## La4Si3O12 (I-43d)
ML-r2SCAN meta-GGA results
average linear thermal expansion coefficient at 300 K: 5.6 ×10⁻⁶ K⁻¹

## NiZn2BeO4 (P-1)
ML-r2SCAN, quasi-harmonic to first order results
mean linear thermal expansion coefficient at 300 K from r2SCAN: 6.2 ×10⁻⁶ K⁻¹

## Sr4Zn8Cr3MoN16 (P212121)
ML-r2SCAN meta-GGA results
average linear thermal expansion coefficient at 300 K: 8.3 ×10⁻⁶ K⁻¹

## ZnMn2WN4 (Pmn21)
ML-r2SCAN, quasi-harmonic to first order results
mean linear thermal expansion coefficient at 300 K from r2SCAN: 4.5 ×10⁻⁶ K⁻¹

## Sc3Ir2Zn (P4/mmm)
ML-r2SCAN, quasi-harmonic to first order results
mean linear thermal expansion coefficient at 300 K from r2SCAN: 9.5 ×10⁻⁶ K⁻¹

## maricite-type AgMgVO4
ML-r2SCAN meta-GGA results
average linear thermal expansion coefficient at 300 K: 12.1 ×10⁻⁶ K⁻¹

## Mg3ZnTe4 (P-43m)
ML-r2SCAN+rVV10 results
average linear thermal expansion coefficient at 300 K: 5.9 ×10⁻⁶ K⁻¹

## BeHg2GeP2S2 (P-4m2)
ML-r2SCAN, quasi-harmonic to first order results
mean linear thermal expansion coefficient at 300 K from r2SCAN: 7.4 ×10⁻⁶ K⁻¹

## Sr31ZnO32 (Pm-3m)
ML-r2SCAN meta-GGA results
average linear thermal expansion coefficient at 300 K: 13.3 ×10⁻⁶ K⁻¹

## CdBi4B4Sb (I4)
ML-r2SCAN, quasi-harmonic to first order results
mean linear thermal expansion coefficient at 300 K from r2SCAN: 11.0 ×10⁻⁶ K⁻¹

## CaZnSb2 (Pnma)
ML-r2SCAN meta-GGA results
average linear thermal expansion coefficient at 300 K: 18.6 ×10⁻⁶ K⁻¹

## Ta2VB4 (Immm)
ML-r2SCAN, quasi-harmonic to first order results
mean linear thermal expansion coefficient at 300 K from r2SCAN: 5.3 ×10⁻⁶ K⁻¹